1. TaMn₃Co₂Sn₁₃ (space group P3m1): ML-DFT-r2SCAN bulk resistivity at room temperature 102 μΩ·cm
2. RbPSe₂ (space group R-3m): ML-DFT-HSE06 electronic contribution to the dielectric constant 6.02
3. TlAl(SO₄)₂ (aluminum thallium sulfate) (space group P-3m1), Cr substitutional on S (Cr_{S}): ML-DFT-HSE06 (remark: further charges may be stable) charge-state transition level (1+/0) referenced to the VBM 1.24 eV
4. amorphous Ge40In16Se44: ML-DFT-r2SCAN (remark: a learned potential made the glass) ε(0) 25.2
5. MgCuO₂ (space group P4/mmm), Mg vacancy migration, ion charge: 2, path: the easiest: ML-r2SCAN on a learned potential's paths migration barrier Em 1.52 eV
6. interface of PbTiO₃ with LaScO₃ grown on NaTaO₃(001): an ML model of a dielectric-dependent hybrid+SOC (remark: this method failed a lab check) band offset VBM(PbTiO₃) − VBM(LaScO₃) 1.07 eV
7. film of CuPd(110) on CeO₂(111) (fluorite type): ML-r2SCAN+rVV10 with HSE06 band edges Schottky barrier Φn 0.86 eV
8. Ga₄SiC₄ (space group Pnma), temperature: 300: ML-r2SCAN+rVV10 isotopically pure average lattice thermal conductivity at 300 K (r2SCAN, BTE) 11.8 W/m-K
9. (110)-oriented BeI surface (space group F-43m), from the bulk band edges: ML-DFT-HSE06 VBM depth below vacuum 5.65 eV
10. Sc₁₀V₄O₂₅ (space group I-4): ML-r2SCAN+U estimated electronic band gap 2.60 eV
11. amorphous GeTeSe (atomic ratio Ge:Te:Se = 7:54:39): ML-r2SCAN with HSE06's shift (remark: a learned potential made the glass; this method failed a lab check) estimated Tauc gap energy ET 0.74 eV
12. Ni on Ge(111): ML-DFT-r2SCAN interface energy 0.03 J/m²
13. Cu₄Mn₃FeIn₈O₂₀ (space group Pmm2): ML-DFT-r2SCAN (remark: without LO-TO splitting) highest-frequency Γ mode without LO–TO splitting 645 1/cm
14. C2H3KN4O4 (space group P21/c), (10-2) surface: ML-DFT-r2SCAN VBM depth below vacuum 6.13 eV
15. Y₂InSn₂Au₂Cl₁₃ (space group P3m1): ML-r2SCAN+rVV10 formation energy -1.58 eV per atom
16. monolayer Bi2Se3 on ZrSiTe: ML-r2SCAN+rVV10 with HSE06 band edges (remark: this method failed a lab check) Schottky barrier Φn -0.40 eV